- CrSi2P4 (R3m), Si and Cr on each other's sites, charge: 0: ML-r²SCAN E_f (close antisite pair) 1.76 eV
- Sr2Al2GeO7 (P21), paired Al-on-Ge and Ge-on-Al antisites, charge: 0: ML-r²SCAN E_f (close antisite pair) 0.84 eV
- NbBeSi (Immm), paired Be-on-Nb and Nb-on-Be antisites, charge: 0: ML-r²SCAN E_f (close antisite pair) 3.78 eV
- MoIr (Pmma), paired Ir-on-Mo and Mo-on-Ir antisites, charge: 0: ML-r²SCAN E_f (close antisite pair) 1.37 eV
- Ca2GeO4 (I4/mmm), Ca and Ge on each other's sites, charge: 0: ML-r²SCAN E_f (close antisite pair) 4.87 eV
- YRhMg2 (Immm), Mg and Rh on each other's sites, charge: 0: ML-r²SCAN E_f (close antisite pair) 1.28 eV
- SrPt3Al2 (P6/mmm), paired Al-on-Pt and Pt-on-Al antisites, charge: 0: ML-r²SCAN E_f (close antisite pair) 2.30 eV
- MgGaGe (R-3m), paired Mg-on-Ge and Ge-on-Mg antisites, charge: 0: ML-r²SCAN E_f (close antisite pair) 1.26 eV
- IrIn4 (P3121), paired Ir-on-In and In-on-Ir antisites, charge: 0: ML-r²SCAN E_f (close antisite pair) 2.42 eV
- Sr2SnN (Cmcm), paired Sn-on-Sr and Sr-on-Sn antisites, charge: 0: ML-r²SCAN E_f (close antisite pair) 2.91 eV
- CaP2O6 (C2/m), Ca and P on each other's sites, charge: 0: ML-r²SCAN E_f (close antisite pair) 6.03 eV
- Ru3Al2Si4 (Cmcm), paired Al-on-Si and Si-on-Al antisites, charge: 0: ML-r²SCAN E_f (close antisite pair) 0.20 eV